Surrogate-model predictions

crystal & space group & system & method & result \\
\hline
rutile SnO2 & P42/mnm & S on O's site next to Sb on Sn's site & surrogate HSE & E_bind (positive if bound) for (S_O-Sb_Sn)⁷⁺ formed from S_O⁶⁺ + Sb_Sn¹⁺ -1.46 eV \\
polar orthorhombic HfO2 & - & migration of the B interstitial, q=-3 & ML-predicted r²SCAN & migration barrier 1.39 eV \\